Values estimated by a neural network for real and hypothetical materials (not first-principles results).

At the ML-r2SCAN level, Mn2PdGe (space group #123) shows a K_0 of 111 GPa. According to ML-r2SCAN, KTlY2Hg2Te6 (space group #59) has a K_0 of 25 GPa. At the ML-r²SCAN+rVV10 level, WPd3 (space group #194) shows a K_0 of 254 GPa. At the ML-r²SCAN+rVV10 level, Ag2AuAsTe4 (space group #74) shows a K_0 of 69 GPa. According to ML-r2SCAN, Ra2LuReSn2O7 (space group #225) has a K_0 of 116 GPa. At the ML-r2SCAN level, Mg3Co2Sn3MoO12 (space group P-43m) shows a K_0 of 128 GPa. At the ML-r²SCAN+rVV10 level, Hf15N16 (space group P-1) shows a K_0 of 270 GPa. At the ML-r2SCAN level, CaY2(O2)(PO4)2 (space group #15) shows a K_0 of 105 GPa. At the ML-r²SCAN+U level, Fe3(NbO4)2(OH)3 (space group #60) shows a K_0 of 114 GPa. According to ML-r2SCAN, K2Sn3Se25 (space group Cm) has a K_0 of 14 GPa. At the ML-r2SCAN level, Co4Ag2OsGa5 (space group #123) shows a K_0 of 152 GPa. According to ML-r2SCAN, La2Hf4Sc2SO7 (space group #62) has a K_0 of 157 GPa. According to ML-r2SCAN, ZrMnRh4Ga4 (space group #139) has a K_0 of 173 GPa. At the ML-r2SCAN level, Sc2ZnRh5B2 (space group #107) shows a K_0 of 199 GPa. According to ML-r2SCAN, La3Ti7Al12Re3 (space group #134) has a K_0 of 109 GPa. At the ML-r2SCAN level, Al4Se3S (space group #186) shows a K_0 of 24 GPa. According to ML-r²SCAN+rVV10, Cs2NiCrS4 (space group #70) has a K_0 of 23 GPa. According to ML-r2SCAN, Rb3SbO4 (space group P41) has a K_0 of 30 GPa. According to ML-r2SCAN, LaRh3Ga2 (space group #160) has a K_0 of 147 GPa. According to ML-r²SCAN+rVV10, VSbO5 (space group #14) has a K_0 of 79 GPa. At the ML-r2SCAN level, cadmium orthovanadate (space group #4) shows a K_0 of 83 GPa. At the ML-r2SCAN level, Pd2PtGa (space group #69) shows a K_0 of 189 GPa. According to ML-r2SCAN, VCr2Rh9 (space group #160) has a K_0 of 246 GPa. According to ML-r2SCAN, CsHB2P2O9 (space group #14) has a K_0 of 38 GPa.